Rough figures, taken from calculations and perturbed at random

Q: What does approximate HSE06 give for a complex of a Ba-for-Hf substitution and a N-for-O substitution (BaHf–NO) in monoclinic HfO2 in P2_1/c (remark: the host may rearrange around Ba_Hf–N_O(+3))?
A: The transition level above valence band (+3/+2) is 1.2 eV.